Calculated results with some random noise added

compound	symmetry	case	theory	remark	result
rutile tin dioxide	-	In_Sn-Ga_Sn complex	approximate HSE06	the host may rearrange around Ga_Sn–In_Sn(0)	(0/1−) acceptor level above the valence band 1.57 eV
3C-SiC	F-43m	vacancy of C next to interstitial H	approximate HSE06	-	pair binding energy for neutral defects (positive if bound) 3.12 eV